Machine-learning estimates, not calculations

ML-predicted HSE06 predicts that the Si_In substitutional defect directly beside one K atom in an interstitial position in bixbyite In2O3 has a binding energy (positive if they attract) (Si_In(+1) + K_i(+1) → Si_In–K_i(+2)) of 0.1 eV.

ML-HSE06 predicts that the Mo_Hf-V_Hf pair in monoclinic HfO2 (remark: shallow levels aren't counted) has a transition level above valence band (+1/-2) of 1.53 eV.

ML-predicted HSE06 predicts that the N-on-O substitution paired with one F atom in an interstitial position at nearest-neighbour distance in C-type Y2O3 has a charge-neutral pair binding energy of 1.73 eV.

ML-predicted HSE06 predicts that carbon substituting for oxygen next to magnesium substituting for germanium in hexagonal GeO2 has a binding energy of the pair in charge state +2 of 5.35 eV.

surrogate HSE06 predicts that substitutional molybdenum on the tin sublattice beside calcium in place of one tin atom in rutile SnO2 (P42/mnm) (remark: shallow levels aren't counted) has a +1/0 level, VBM-referenced of 0.5 eV.

ML-predicted HSE06 gives C in place of one B atom next to Li replacing a B atom in h-BN (remark: shallow levels aren't counted) a transition level above valence band (+1/0) of 0.92 eV.

surrogate HSE06 predicts that a complex of the Si_C substitutional defect and an empty Si lattice site at nearest-neighbour separation in 4H-SiC has a binding energy for all-neutral constituents of 2.62 eV.

ML-estimated HSE06 gives Te on N's site next to a vacancy of Ga in wurtzite GaN a binding energy (positive if they attract) (Fermi level at the valence band's top) of 3.23 eV.